Calculated results with some random noise added

| Compound | Space group | Case | Method | Remark | Result |
|---|---|---|---|---|---|
| hexagonal GeO<sub>2</sub> | - | substitutional F impurity at the O site adjacent to a substitutional N impurity at the O site (F<sub>O</sub>–N<sub>O</sub>) | approximate HSE06 | the host may rearrange around F_O–N_O(+3); F_O–N_O(+3) may not be converged; F_O–N_O(+1) has rearranged away from the named sites | (3+/1+) defect level above the top of the valence band 1 eV |
| HfO2 | Pca21 | Ti migration by the vacancy mechanism, polar orthorhombic, on Hf's site, paired with a vacancy of Hf, charge -4 | approximate r2SCAN | - | E<sub>m</sub> along [0 0 1] 2.39 eV |
| low quartz (O<sub>2</sub>Si) | - | substitutional Ge impurity at the Si site adjacent to a substitutional S impurity at the O site (Ge<sub>Si</sub>–S<sub>O</sub>) | approximate HSE06 | - | (0/1-) defect level above the top of the valence band 6.77 eV |